A fitted model's guesses for known or invented materials

Crystal & Theory & Remark & Vth shift [V] \\
\hline
amorphous SiO2/HfO2 with an oxide layer of 75% Sn and 25% Zr & ML-DFT-r2SCAN & a learned potential made the glass; this method failed a lab check; the HfO2 is largely crystalline & -0.057 \\
amorphous SiO2/HfO2 with a mixed-oxide dipole layer (75% Pa, 25% Sr) & ML-DFT-r2SCAN & a learned potential made the glass; this method failed a lab check; the HfO2 is largely crystalline & -0.366 \\
amorphous SiO2/HfO2 with an oxide layer of 75% Ti and 25% Sn & ML-DFT-r2SCAN & a learned potential made the glass; this method failed a lab check; the HfO2 is largely crystalline & -0.130 \\
amorphous SiO2/HfO2 with a mixed-oxide dipole layer (75% Gd, 25% Sn) & ML-DFT-r2SCAN & a learned potential made the glass; this method failed a lab check; the HfO2 is largely crystalline & -0.359 \\